# Estimates from a network trained on simulations for known or invented materials

When the (20-1) surface of Rh4AsP in P21 is calculated with ML-r²SCAN, the work function is 4.81 eV.
We ran ML-HSE on SrZnF5 in C2/c and found that its estimated band gap is 1.07 eV.
When LaPd on amorphous HfO2 with 4.5 O/nm² between them is calculated with ML-r²SCAN (remark: a learned potential made the glass), the unrelaxed work of separation is 3.44 J/m².
We ran an ML model of a dielectric-dependent hybrid + SOC on a SrHfO<sub>3</sub>/SrSnO<sub>3</sub> heterostructure, pseudomorphic on Ba<sub>0.5</sub>Ca<sub>0.5</sub>ZrO<sub>3</sub>(001) (remark: this method failed a lab check) and found that its hole barrier from the first layer into the second is 0.10 eV.